Estimated by a model fitted to DFT

With ML-estimated r2SCAN, we obtain for Re migration by the vacancy mechanism in SiC (space group F-43m) (3C, on Si's site, paired with a vacancy of Si, charge +2) a migration energy of 5.33 eV.

Calculations on a Ge_Si substitution next to Zr substituting for Si in β-Si3N4 with ML-estimated HSE06 (remark: shallow levels aren't counted) yield a transition level above valence band (0/-2) of 4.39 eV.

With ML-HSE06, we obtain for the Au-on-Si substitution and O on the Si sublattice on neighbouring sites in diamond cubic Si a stabilization energy of the pair in Au_Si(0) + O_Si(+1) → Au_Si–O_Si(+1) of 2.02 eV.

With ML-estimated HSE06, we obtain for the Al_Si-Bi_Si pair in SiGe, ordered as zinc blende (the real alloy is random) a neutral-state association energy of 1.39 eV.

Calculations on P on In's site next to interstitial Mn in bixbyite In2O3 (space group Ia-3) with surrogate HSE06 (remark: shallow levels aren't counted) yield a transition level above valence band (+3/+2) of 1.87 eV.

With ML-predicted HSE06, we obtain for the N monovacancy and the Mn_Al substitutional defect side by side in wurtzite AlN (space group P63mc) a reaction energy gain for Mn_Al(-1) + v_N(0) → Mn_Al–v_N(-1) of 1.42 eV.

Calculations on a Be atom occupying a Hf site paired with Re replacing a Hf atom in Hf0.5Zr0.5O2 in hafnia's polar orthorhombic form, with Hf and Zr in alternate (001) planes with ML-estimated HSE06 (remark: shallow levels aren't counted) yield a -3/-4 charge-state transition energy above the VBM of 5.1 eV.

With ML-predicted HSE06, we obtain for the C_N-N_i pair in α-GaN (remark: shallow levels aren't counted) a ε(+4/+3) above the valence band maximum of 0.33 eV.

With ML-predicted HSE06, we obtain for substitutional titanium on the beryllium sublattice beside boron at a beryllium site in wurtzite BeO (space group P63mc) a binding energy of the pair in charge state +1 of 0.49 eV.

Calculations on the interstitial As atom carrying total charge +3 in GeO2 (rutile) with ML-r2SCAN yield a rate-limiting migration barrier of 2.12 eV.

With surrogate HSE06, we obtain for a single Li interstitial immediately neighbouring the Co interstitial in 2H-WS2 (space group P63/mmc) a binding energy (positive if they attract) (Co_i(0) + Li_i(+1) → Co_i–Li_i(+1)) of -0.01 eV.

Calculations on niobium substituting for hafnium paired with rhenium in place of one hafnium atom in monoclinic HfO2 with ML-HSE06 yield a binding energy (positive if they attract) (between neutral defects) of 0.13 eV.

Calculations on As on O's site next to Y on Si's site in Si2N2O (space group Cmc21) with ML-predicted HSE06 yield an equilibrium binding energy at the conduction band's bottom of -0.86 eV.

Calculations on the -2 state of N interstitial in zinc-blende ZnTe with ML-HSE06 yield a kinetic barrier to long-range diffusion of 1.15 eV.

Calculations on Ba on B's site next to interstitial Cu in bulk hexagonal BN with ML-estimated HSE06 yield a binding energy (positive if they attract) (Ba_B(+1) + Cu_i(+1) → Ba_B–Cu_i(+2)) of 0.73 eV.

With ML-HSE06, we obtain for substitutional Cu on the Al sublattice paired with an O_i interstitial in alpha-Al2O3 (space group R-3c) a neutral complex dissociation energy of 1.18 eV.

With ML-estimated HSE06, we obtain for F on S's site next to Ge on Mo's site in 2H-MoS2 a binding energy, neutral complex from neutral partners of 1.34 eV.

Calculations on the first-neighbour pair formed by substitutional F on the O site and Ga on the O sublattice in monoclinic ZrO2 (space group P21/c) with estimated HSE06 (remark: shallow levels aren't counted) yield a +1/0 level, VBM-referenced of 2.97 eV.

With ML-HSE06, we obtain for Ti atom at an interstitial site, q = +2 in CdTe (space group F-43m) (zinc-blende) a hopping barrier for long-range diffusion of 1.05 eV.

With ML-predicted HSE06, we obtain for Al on Zr's site next to C on O's site in zircon (ZrSiO4) (remark: shallow levels aren't counted) a transition level above valence band (-1/-2) of 4.22 eV.

Calculations on one Al atom in place of a host La atom and substitutional In on the La site on neighbouring sites in hexagonal La2O3 with ML-HSE06 (remark: shallow levels aren't counted) yield a transition level above valence band (+1/0) of 0.66 eV.

With estimated HSE06, we obtain for the F-on-O substitution adjacent to substitutional Na on the Sn site in rutile SnO2 a binding energy (attraction positive) for F_O(+1) + Na_Sn(-2) → F_O–Na_Sn(-1) of 1.8 eV.

Calculations on the N_C-O_C pair in C (space group Fd-3m) with ML-predicted HSE06 yield a binding energy (positive if they attract) (Fermi level at mid-gap) of 2.95 eV.

With estimated HSE06, we obtain for the Sc_Zn-Sn_Zn pair in zinc-blende ZnSe (space group F-43m) a charge-neutral pair binding energy of 0.21 eV.